Cu(001) on MgO(001) (rock salt structure) | ML-r2SCAN+rVV10 (remark: this method failed a lab check) | work of separation: 0.8 J/m^2
InCa (Pm, #6), neutral calcium vacancy (VCa), calcium-rich environment | ML-DFT (r2SCAN) | E_f: 1.8 eV
amorphous Al66Sc21Y13 oxide | ML-DFT (r2SCAN) (remark: a learned potential made the glass) | estimated energy gap including band tails: 4.2 eV
silicon boron lanthanum oxide glass (Si₀.₆₉B₀.₁₈La₀.₁₃O₁.₈₄₅) | ML-r2SCAN with HSE06's shift (remark: a learned potential made the glass; this method failed a lab check) | estimated Tauc optical gap: 6.7 eV
AlScCa₂S₅ (Cmc2₁, #36), at T = 300 K | ML-DFT (r2SCAN) | κ_lat without phonon-isotope scattering: 2.1 W m⁻¹ K⁻¹
HfO₂ with a SbCd overlayer | ML-DFT (r2SCAN) (remark: a learned potential made the glass) | unrelaxed work of adhesion: 0.6 J/m^2
Ru₄Ga₇ScMg₈ (Im3̄m, #229) | ML-DFT (r2SCAN) | estimated E_g: 0.0 eV
Cu₂BaSi₂ (I4/mmm, #139) | ML-DFT (r2SCAN) | bulk resistivity at room temperature: 17 μΩ·cm
AgZn on Ge(110) | ML-r2SCAN with HSE06 band edges (remark: this method failed a lab check) | E_c − E_F at the interface: 0.7 eV
orthorhombic gadolinium orthoferrite(112) surface | ML-DFT (r2SCAN) | ionisation energy: 5.6 eV
C12H12F2BaN2S2 (P-1) | ML-hybrid DFT (HSE06) | estimated E_g: 4.0 eV
Ac₃SiO(221) surface (Pm3̄m, #221) | ML-DFT (r2SCAN) | surface energy per unit area: 0.7 J/m^2
stack of two PbCl₄ monolayers | ML-r2SCAN+rVV10 (remark: this method failed a lab check) | work of separation: 0.21 J/m^2
Ti₈Hf₂Si₇ (Pca2₁, #29) | ML-DFT (LDA) | shear modulus of elasticity: 105 GPa
body-centered tetragonal indium, dilute Cu dopant | ML-DFT (r2SCAN) | solution energy relative to the elemental solute: 0.8 eV
HfZnCu₂TeSe₃ (Cm, #8), copper vacancy (VCu) | ML-r2SCAN with HSE06 band edges (remark: further charges may be stable) | E(-1/0) - E_VBM: 0.0 eV